According to ML-r2SCAN+rVV10, P42/mnm MnF2(100) on Pnma BaCeO3(010) has an interface dipole of 2.7 eV. According to ML-r2SCAN shifted to the HSE06 gap, BaZnSi<sub>3</sub>O<sub>8</sub> (space group P-1, #2) has an estimated onset above band gap of 0.55 eV.